Estimated by a model fitted to DFT

diamond-cubic Ge, Si(Ge)-K(i) / ML-predicted HSE / Eb (Si(Ge)^× + K(i)^• -> (Si(Ge)–K(i))^•, isolated defects minus complex): 0.03 eV
hafnon (HfSiO4), Ge(Hf)-Be(i) / surrogate HSE / Eb (Ge(Hf)′′ + Be(i)^× -> (Ge(Hf)–Be(i))′′, isolated defects minus complex): 1.29 eV